compound	space group	case	theory	remark	result
CdBe4Te5 (cadmium beryllium telluride)	I-4m2, #119	temperature: 300	ML-r2SCAN	-	isotopically pure average lattice thermal conductivity at room temperature (r2SCAN, BTE) 12 W m⁻¹ K⁻¹
La0.5Bi0.5InO3/La0.5Y0.5Al0.75Lu0.25O3 heterostructure, strained to SrSnO3 (001)	-	-	an ML model of a dielectric-dependent hybrid + SOC	this method failed a lab check	E_v(La0.5Bi0.5InO3) - E_v(La0.5Y0.5Al0.75Lu0.25O3) 0.6 eV
a-Zn0.52Si0.28Sn0.2Ox	-	-	ML-r²SCAN+rVV10	a learned potential made the glass	Young's modulus (Y) 93 GPa
Sn (tin)	I41/amd, #141	dilute Rh impurity	ML-r2SCAN	-	enthalpy of dissolution of the solute from its elemental form -0.4 eV
Rb3TlBr6	P21/c	-	ML-r²SCAN+rVV10	-	effective mass of electrons 1.1 m_0
La0.5Bi0.5ScO3/BaTiO3 heterostructure, strained to BiYO3 (001)	-	-	an ML model of a dielectric-dependent hybrid + SOC	this method failed a lab check	E_v(La0.5Bi0.5ScO3) - E_v(BaTiO3) 0.3 eV
Y2Mn6N	R-3m	-	ML-r2SCAN	-	rigidity modulus 61 GPa
Ag2Te3O8	I222, #23	-	ML-r2SCAN	-	m_h* 6 m_0
K2Zr4O9 (potassium zirconium oxide)	Cm, #8	-	ML-r2SCAN	-	ε(0) 16
a-Hf0.57Si0.17Lu0.15Al0.11Ox	-	-	ML-r²SCAN+rVV10	a learned potential made the glass	gravimetric density 7.7 g/cm³
face-centered cubic gold	-	dilute Ru impurity	ML-r2SCAN	-	enthalpy of dissolution of the solute from its elemental form 1.4 eV
Na2Cd2O3 (sodium cadmium oxide)	P21/c, #14	(100) face	ML-r2SCAN	-	γ_surf 0.7 J/m2